Estimated by a model fitted to DFT

{"compound": "cubic Y2O3", "system": "C substituting for O paired with Ni on the Y site", "method": "estimated HSE06", "binding energy of the complex formed via C_O(+6) + Ni_Y(-1) → C_O–Ni_Y(+5) [eV]": 3.32}
{"compound": "rutile SnO2", "system": "Sr_Sn-Li_i pair", "method": "ML-predicted HSE06", "binding energy (attraction positive) for Sr_Sn(-2) + Li_i(+1) → Sr_Sn–Li_i(-1) [eV]": 1.15}
{"compound": "c-Si", "system": "complex of the Pd-on-Si substitution and Ag occupying one Si site at nearest-neighbour separation", "method": "surrogate HSE06", "stabilization energy of the pair in Ag_Si(0) + Pd_Si(0) → Ag_Si–Pd_Si(0) [eV]": 1.58}
{"compound": "zinc-blende ZnS", "space_group": "F-43m", "system": "Sn at a site normally held by Zn immediately neighbouring one Ba atom in place of a host Zn atom", "method": "estimated HSE06", "binding energy when E_F lies at the valence band's top [eV]": 0.15}
{"compound": "4H-SiC", "system": "Pd in place of one C atom beside substitutional Cl on the C sublattice", "method": "ML-HSE06", "binding energy of the neutral pair [eV]": 2.21}
{"compound": "wurtzite GaN", "space_group": "P63mc", "system": "complex of a single Ge atom replacing Ga and one Be atom in an interstitial position at nearest-neighbour separation", "method": "ML-estimated HSE06", "binding energy (positive if they attract) (Ge_Ga(+1) + Be_i(+2) + 2 e⁻ → Ge_Ga–Be_i(+1)) [eV]": 0}
{"compound": "wurtzite BeO", "system": "first-neighbour pair formed by Mg occupying one Be site and interstitial Cl", "method": "estimated HSE06", "neutral-state association energy [eV]": 0.72}
{"compound": "low quartz (SiO2)", "system": "Mg_Si-Sc_Si pair", "method": "ML-predicted HSE06", "energy lowering upon pairing, Mg_Si(0) + Sc_Si(-1) → Mg_Si–Sc_Si(-1) [eV]": 1.7}
{"compound": "alpha-Al2O3", "system": "nearest-neighbor pair of Sr at an Al site and a Fe_Al substitution", "method": "ML-predicted HSE06", "binding energy of the pair in charge state -3 [eV]": -0.55}
{"compound": "fluorite CaF2", "system": "C_F-Sc_Ca pair", "method": "ML-predicted HSE06", "binding energy (positive if they attract) (between neutral defects) [eV]": 4.53}
{"compound": "monoclinic HfO2", "system": "one Li atom in place of a host Hf atom as a nearest neighbour of one Sc atom in place of a host Hf atom", "method": "ML-HSE06", "energy lowering upon pairing, Li_Hf(+1) + Sc_Hf(0) → Li_Hf–Sc_Hf(+1) [eV]": 0.77}
{"compound": "rutile TiO2", "system": "nearest-neighbor pair of Mg substituting for Ti and Ca substituting for Ti", "method": "ML-HSE06", "pair binding energy at total charge -2 [eV]": 0.35}
{"compound": "c-In2O3", "system": "Al on In's site next to interstitial N", "method": "surrogate HSE06", "binding energy with the Fermi level at the host's own trapped hole's level [eV]": 0.62}
{"compound": "HfZrO4", "space_group": "Pc", "system": "B_Hf-C_Zr pair, an ordered alloy", "method": "surrogate HSE06", "binding energy (positive if they attract) (B_Hf(+1) + C_Zr(+1) → B_Hf–C_Zr(+2)) [eV]": 1.58}
{"compound": "α-Ge", "system": "1NN complex of Re on the Ge sublattice with S substituting for Ge", "method": "estimated HSE06", "binding energy (positive if they attract) (Re_Ge(+1) + S_Ge(0) → Re_Ge–S_Ge(+1)) [eV]": 1.39}
{"compound": "InGaZnO4", "space_group": "P2/m", "system": "As_Zn-P_Ga pair, an ordered alloy", "method": "ML-estimated HSE06", "binding energy (Fermi level at the conduction band's bottom) [eV]": 0.33}
{"compound": "zinc-blende InP", "system": "Cl on P's site next to Sr on In's site", "method": "ML-estimated HSE06", "binding energy of the complex formed via Cl_P(+2) + Sr_In(-1) → Cl_P–Sr_In(+1) [eV]": 1.17}
{"compound": "wurtzite ZnO", "system": "Nb replacing a Zn atom beside Al at a Zn site", "method": "estimated HSE06", "binding energy, neutral complex from neutral partners [eV]": -0.5}
{"compound": "monoclinic ZrO2", "space_group": "P21/c", "system": "Mo_Zr-Be_i pair", "method": "ML-HSE06", "neutral binding energy [eV]": 0.49}
{"compound": "β-Si3N4", "system": "As_N-O_N pair", "method": "ML-HSE06", "binding energy for all-neutral constituents [eV]": 0.53}
{"compound": "wurtzite AlN", "system": "Te_N-N_i pair", "method": "surrogate HSE06", "fixed-charge binding energy for Te_N(+1) + N_i(+1) → Te_N–N_i(+2) [eV]": 0.09}
{"compound": "rutile GeO2", "system": "Ga occupying one Ge site immediately neighbouring one Mn atom in an interstitial position", "method": "estimated HSE06", "association energy for Ga_Ge(-1) + Mn_i(+4) → Ga_Ge–Mn_i(+3) [eV]": 1.97}
{"compound": "zircon-type ZrSiO4", "system": "first-neighbour pair formed by the F interstitial and the Ge_Si substitutional defect", "method": "ML-predicted HSE06", "binding energy, neutral complex from neutral partners [eV]": 0.22}
{"compound": "tetragonal SrTiO3", "system": "C atom at an interstitial site next to a Fe_i interstitial", "method": "ML-predicted HSE06", "binding energy with pair and constituents neutral [eV]": 0.78}